Estimated by a model fitted to DFT

Crystal; Functional; Remark; Work of separation [J m⁻²]
film of Li(110) on Ti-terminated Ti₂AlN(0001); ML-r2SCAN+rVV10; this method has passed no lab check, and failed one on pairs that react; 2.3
Cmcm SrSn(111) on P63/mmc Pm(0001); ML-r2SCAN+rVV10; -; 1.51
film of Zr(0001) on Sn-terminated CaSnO₃(010); ML-r2SCAN+rVV10; this method failed a lab check: a work of adhesion's change between two substrates; 5.12
Im-3m W(100) on Fm-3m Rh2P(110); ML-r2SCAN+rVV10; -; 4.62
Ru(10-10) [P6₃/mmc]/Mo₂N(100) [I4₁/amd] stack; ML-r2SCAN+rVV10; -; 4.5
film of Mo(110) on BaF₂(111); ML-r2SCAN+rVV10; this method failed a lab check: a work of adhesion's change between two substrates; 0.67
Pm-3m PaIr3(100) on Fm-3m LiF(100); ML-r2SCAN+rVV10; this method failed a lab check: work of separation; 0.74
Na(110) [Im-3m]/Nb₃Se₄(10-10) [P6₃/m] stack; ML-r2SCAN+rVV10; -; 1.17
Ti₂InN(0001) [P6₃/mmc]/Ta₂N(0001) [P-31m] stack; ML-r2SCAN+rVV10; -; 6.43
K(110) [Im-3m]/YIr₂(100) [Fd-3m] stack; ML-r2SCAN+rVV10; -; 1.38
P63/mmc Co(0001) on Fm-3m Rb2TeCl6(111); ML-r2SCAN+rVV10; this method failed a lab check: work of separation; 0.72
P42/nmc Zn3P2(001) on F-43m CuBr(100); ML-r2SCAN+rVV10; -; 1.28